Formula  Space group  System  Functional  Remark  Result
MnCo2CuN  P4/mmm  -  ML-r2SCAN meta-GGA  -  ΔEf -0.09 eV per atom
Mg2CdTe3  Cc  vanadium at the Mg position  ML-r2SCAN+rVV10 with HSE06 band edges  further charges may be stable  charge-state transition level (+/0) referenced to the VBM 1.14 eV
RbCuCdSe2  Cmme  Rb-on-Cu antisite defect (Rb_{Cu})  ML-r2SCAN with HSE06 band edges  further charges may be stable  charge-state transition level (0/-) referenced to the VBM 2.57 eV
ZrN(100)–monolayer WSe2 interface  -  -  ML-r2SCAN+rVV10 with HSE06 band edges  this method failed a lab check  electron injection barrier 0.31 eV
KGa4F13  I-4  (110) surface, from the bulk band edges  ML-HSE06 hybrid DFT  -  ionisation energy 11.87 eV
(001) Al2Fe3Ga4 surface  Fmmm  -  ML-RPBE  -  DFT (RPBE) adsorption energy for N* -0.12 eV
(001) AgCd2AlS4 surface  I-42m  from the bulk band edges  ML-r2SCAN+rVV10  -  ionisation energy 5.71 eV
(001) Na4PbS4 surface  P-421c  -  ML-r2SCAN meta-GGA  -  ionisation energy 4.88 eV
BaSr3Si2  P-42m  -  ML-r2SCAN meta-GGA  -  B0 27.3 GPa
HfH2/3C-SiC(100) stack  -  -  ML-r2SCAN with HSE06 band edges  this method failed a lab check  electron injection barrier 0.42 eV
CaMg11Al  C2/m  -  ML-r2SCAN meta-GGA  -  B0 39.3 GPa
BaSr2FeH8  P-3m1  -  ML-HSE06 hybrid DFT  -  clamped-ion dielectric permittivity ε(∞) 3.85
LiY5S8  C2/m  at 300 K  ML-r2SCAN meta-GGA  -  phonon thermal conductivity of the isotopically pure crystal 2.63 W/m·K
La3W on a-Al2O3  -  -  ML-r2SCAN meta-GGA  a learned potential made the glass; this method failed a lab check  effective metal work function 3.38 eV
Cu2CdSiTeSe3  Cc  -  ML-r2SCAN and r2SCAN+rVV10  -  clamped-ion dielectric permittivity ε(∞) 9.1
amorphous Pr0.8Tb0.2O2.06N0.23 on GaN  -  -  ML-r2SCAN with hybrid band edges  a learned potential made the glass; this method failed a lab check; 4f levels left out  conduction-edge offset (barrier for electrons) 1.43 eV
PbZr0.25Sn0.75O3/CaHfO3 on PrScO3(001)  -  -  an ML model of a dielectric-dependent hybrid+SOC  this method failed a lab check  valence band offset Ev(PbZr0.25Sn0.75O3) − Ev(CaHfO3) 0.87 eV
Nb3Ru5  Cmmm  -  ML-r2SCAN meta-GGA  -  modulus of rigidity (G) 116 GPa
MoN(10-10) [P63mc] deposited on WC(10-11) [P-6m2]  -  -  ML-r2SCAN+rVV10  this method failed a lab check  ideal work of separation 4.49 J/m^2
β-Ga0.75Al1.25O3/β-Ga0.5Al1.5O3 heterojunction, pseudomorphic on β-Ga2O3(010)  -  -  an ML model of a dielectric-dependent hybrid+SOC  this method failed a lab check  conduction band offset Ec(β-Al1.5Ga0.5O3) − Ec(β-Al1.25Ga0.75O3) 0.18 eV
ScCd5BiSe4S4  R3m  Sc migration by the vacancy mechanism, charge: 2, path: the easiest  ML-r2SCAN+rVV10 on a learned potential's paths  -  migration energy 1.65 eV
Ba3Ir4Si16  I4/mmm  -  ML-r2SCAN meta-GGA  -  bare plasma frequency ωpl 3.17 eV
(101) ZnSc2GeP4 surface  I-42m  -  ML-r2SCAN+rVV10  -  ionisation energy 5.04 eV
Mg6TiO8  Fm-3m  Mn on Mg's site, in the growth that favours it most  ML-r2SCAN with HSE06 band edges  further charges may be stable  ΔHf (EF = E_VBM + Eg/2) -0.33 eV